crystal; method; Schottky barrier height for electrons [eV]
TiAl(101)/BaO-terminated BaTiO3(001) interface; ML-r2SCAN+rVV10 with HSE06 band edges; 0.05
Ir(111)/LiCl(110) interface; ML-r2SCAN+rVV10 with HSE06 band edges; 4.38
CuZn(110)/MgCO3(10−14) interface; ML-r2SCAN+rVV10 with HSE06 band edges; 2.85
Ir(001)/SrF2(110) interface; ML-r2SCAN+rVV10 with HSE06 band edges; 4.50
Cd(0001) on BN(0001) (layered boron nitride structure); ML-r2SCAN+rVV10 with HSE06 band edges; 2.69
Al(111)/diamond-type C(111) interface; ML-r2SCAN+rVV10 with HSE06 band edges; 3.90
Ga(010) on HfO2(001) (baddeleyite structure); ML-r2SCAN+rVV10 with HSE06 band edges; 1.52
Au(001)/AlN(10−10) interface; ML-r2SCAN+rVV10 with HSE06 band edges; 3.43
La(111)/rutile-type TiO2(100) interface; ML-r2SCAN+rVV10 with HSE06 band edges; 0.31
Co(0001) on PbF2(110) (fluorite structure); ML-r2SCAN+rVV10 with HSE06 band edges; 2.31
Sr(111) on ZnO(11−20) (wurtzite structure); ML-r2SCAN+rVV10 with HSE06 band edges; -0.38
Sn(100)/Li2SiO3(100) interface; ML-r2SCAN+rVV10 with HSE06 band edges; 3.72
Sr(111)/Li3PO4(110) interface; ML-r2SCAN+rVV10 with HSE06 band edges; 2.56
Ag(111)/LaOBr(001) interface; ML-r2SCAN+rVV10 with HSE06 band edges; 1.36
Rh(111)/β-gallia-type Ga2O3(010) interface; ML-r2SCAN+rVV10 with HSE06 band edges; 1.39
Hf(0001)/MgWO4(010) interface; ML-r2SCAN+rVV10 with HSE06 band edges; 0.50